Neither calculated nor measured, every value below is a machine-learned model's estimate of what the named method would find. Some random noise has been added.

The predicted E_bind for neutral pair from neutral constituents (positive if bound) for a strontium–tantalum defect pair (Sr_Ga–Ta_Ga) in GaAs (gallium monoarsenide), using estimated DFT-HSE06, is 1.9 eV.
The entry for the Ag(111)/B-type pentoxide-structured Ta2O5(100) junction incorporating an amount of O equivalent to 2/3 ML (remark: not checked against measurements) records the estimated DFT-r2SCAN relaxed work of adhesion as about 0.5 J m-2.
Entry for the TiN(001)/TaN(10-10) (tungsten carbide type) stack with 14.2 Si atoms per square nanometre between the layers (remark: not checked against measurements): estimated DFT-r2SCAN work of separation (relaxed, with the impurity staying on whichever surface gives the lower energy) = 0.6 J m-2.
Note on TiAl(101) on Al-terminated 211 MAX-structured Ti2AlN(0001) with C at a coverage of 0.29 ML where the two meet (remark: this method has passed no lab check, and failed one on pairs that react): relaxed film-substrate work of separation with estimated r2SCAN+rVV10 is about 3.0 J m-2.
With estimated DFT-HSE06, the binding energy of the complex (isolated defects minus complex) for neutral pair from neutral constituents for the La–Li complex (La_Ge–Liᵢ) in zincblende SiGe (alloy with ordered site occupancy) is 1.5 eV.
Estimated DFT-HSE06 predicts the interstitial detachment energy (cost of moving the added interstitial far from the cluster, all species neutral) for the defect in germanium (Ge) made by adding a single Cr interstitial to the dopant-decorated vacancy S3V to be 2.1 eV.
Method: estimated DFT-HSE06; property: binding energy (positive if they attract) (between neutral defects); structure: La on Si's site next to Ti on Si's site in diamond cubic Si (Fd-3m); value: 2.5 eV.
For a layer of Cu(111) on a substrate of N-terminated TaN(0001) (tungsten carbide type) with a sheet density of 1.9e14 S atoms per cm² sandwiched between them (remark: not checked against measurements), the film-substrate work of separation (including relaxation, with the impurity remaining on the surface where it is more stable) at the estimated DFT-r2SCAN level of theory is 1.0 J m-2.
Estimated DFT-r2SCAN interfacial segregation energy (energy at the preferred interface site, taking the semiconductor interior as zero) for the Ni_i defect sitting between the ReSi (relaxed from COD 4124670) film and the Si(111) surface (remark: an idealized interface): -1.6 eV.
Density functional theory with estimated DFT-HSE06 puts the Eb for neutral pair from neutral constituents (positive = bound) for In on Zn's site next to Mg on Zn's site in ZnTe (F-43m) at 1.0 eV.
